# Surrogate-model predictions for real and hypothetical materials (not calculations)

formula  space group  case  functional  remark  result
CrCdHgMoO8  P1  Ni on Hg's site, in the growth that favours it most  ML-r2SCAN with HSE06 band edges  further charges may be stable  formation energy with Fermi level in mid gap 0.5 eV
a-Hf0.56Ga0.44O1.25N0.35  -  -  ML-r2SCAN meta-GGA  a learned potential made the glass  static dielectric constant 18
cadmium selenide (0001) contacted by platinum monogermanide  -  -  ML-r2SCAN meta-GGA  -  interface energy 0.8 J/m²
Sc3In5Bi8Se24  P-1  -  ML-r2SCAN+rVV10  -  mean linear thermal expansion at 300 K 12 ppm/K
HgZnS (Hg fraction 0.5)/In0.125Ga0.875As0.75P0.25, strained to GaAs (110)  -  -  ML-HSE06 + spin-orbit coupling  this method failed a lab check  electron barrier from the first layer into the second 0.7 eV
ZnSbBr  Cmcm  -  ML-r2SCAN meta-GGA  -  bulk modulus 16 GPa
O in Mo at 800 K  -  -  ML-r2SCAN meta-GGA  -  free energy of segregation to grain boundaries -2.6 eV
BaV2O6 (barium metavanadate)  I4/mmm  (110) surface  ML-r2SCAN meta-GGA  -  surface energy 0.4 J/m²
GaVO4 (gallium orthovanadate)  Cmcm  N(V)  ML-DD-RSH-CAM  further charges may be stable  transition level above valence band (+1/0) 3.1 eV
ZnSi5C4N2  P-4m2  (110) surface  ML-r2SCAN meta-GGA  -  ionization energy 5.3 eV
Cu3Ga3MnSr4F22  Cc  -  ML-r2SCAN meta-GGA  -  electron effective mass 7 electron masses
CoMo2B2  Immm  -  ML-r2SCAN meta-GGA  -  phonon-limited resistivity at 300 K 20 μΩ cm
a-LaPO4/SiGe3 heterojunction  -  -  ML-r2SCAN with hybrid band edges  a learned potential made the glass; this method failed a lab check  electron barrier 3.7 eV
Tb2Sr2GeB2O10  P-31m  -  ML-r2SCAN meta-GGA  -  hole mass 4 m_e
CdSiTeO6  P312  V(O)^0, μ_O at the O-rich limit  ML-r2SCAN meta-GGA  -  formation energy 3.1 eV
a-ZrO2-Sc2O3-HfO2 (molar ratio 46.4:19:34.5)  -  -  ML-r2SCAN+rVV10  a learned potential made the glass  density 6.3 g/cm³